Estimated by a model fitted to DFT

The Ca_Hf-N_i complex in m-HfO2 was studied in ML-estimated HSE06 (remark: shallow levels aren't counted), where its energy of the -1/-3 transition above the valence band top equals 3.22 eV.